Estimates, from a fitted model

# ML-estimated band gap [electron volts]
Ba<sub>3</sub>Y<sub>2</sub>P<sub>4</sub>S<sub>16</sub> = 3.39
Sc<sub>2</sub>Mo<sub>0.2</sub>W<sub>2.8</sub>O<sub>12</sub> = 4.19
Bi4.5Y0.5NO10 = 2.91
SnHf<sub>0.46</sub>Ti<sub>0.54</sub>Se<sub>3</sub> = 0.72
Cs<sub>2</sub>SnCl<sub>4.58</sub>Br<sub>1.42</sub> = 4.02
Lu<sub>0.61</sub>Tb<sub>0.39</sub>VO<sub>4</sub> = 3.58
Fd-3m ZnFe2S4 = 0.71
Cr<sub>10</sub>Cd<sub>2</sub>Fe<sub>9</sub>O<sub>26</sub> = 1.99